Surrogate-model predictions

* α-quartz GeO₂, Hᵢ-Hᵢ pair: ML-HSE binding energy (positive if they attract) (Fermi level at the host's own trapped hole's level) -0.67 eV
* MgO in Fm-3m, C on Mg's site next to a vacancy of Mg: ML-HSE binding energy (positive if they attract) (Fermi level at the conduction band's bottom) -0.99 eV
* corundum (Al₂O₃), As_Al-Hf_Al pair: ML-estimated HSE binding energy (positive if they attract) (As_Al(-2) + Hf_Al(-1) → As_Al–Hf_Al(-3)) 1.66 eV
* monoclinic HfO₂ in P2₁/c, Hᵢ-Liᵢ pair: ML-predicted HSE binding energy (positive if they attract) (Fermi level at mid-gap) -0.09 eV
* HfSiO4 in I41/amd, Sn on Hf's site next to Zr on Si's site: ML-predicted HSE binding energy (positive if they attract) (between neutral defects) 0.25 eV
* wurtzite AlN, Ge_Al-Sn_Al pair: ML-estimated HSE binding energy (positive if they attract) (Fermi level at mid-gap) -0.55 eV
* 4H-SiC in P63mc, W on C's site next to interstitial Cl: ML-predicted HSE binding energy (positive if they attract) (W_C(+2) + Cl_i(+1) → W_C–Cl_i(+3)) -0.47 eV
* monoclinic ZrO₂ in P2₁/c, Ni_Zr-V_Zr pair: ML-estimated HSE binding energy (positive if they attract) (Ni_Zr(-2) + v_Zr(-4) → Ni_Zr–v_Zr(-6)) -0.88 eV
* CaF2 in Fm-3m, S on F's site next to interstitial O: surrogate HSE binding energy (positive if they attract) (Fermi level at mid-gap) 1.95 eV
* diamond cubic Si, Sb_Si-Naᵢ pair: ML-HSE binding energy (positive if they attract) (Fermi level at mid-gap) -0.39 eV
* InGaZnO₄ in P2/m, Lu_Zn-Hᵢ pair, long-range-ordered alloy: ML-predicted HSE binding energy (positive if they attract) (Fermi level at the conduction band's bottom) -0.18 eV
* zinc-blende SiGe in F4̄3m, As_Ge-C_Si pair, long-range-ordered alloy: ML-HSE binding energy (positive if they attract) (between neutral defects) 0.06 eV